Surrogate-model predictions:

ML-r2SCAN with HSE06 band edges run on ZrPd3/AlN(0001) (remark: this method failed a lab check) finished: n-type barrier height = 2.89 eV
ML-DFT-HSE06 run on ScHfTaO6 (P312) finished: low-frequency dielectric constant = 33.6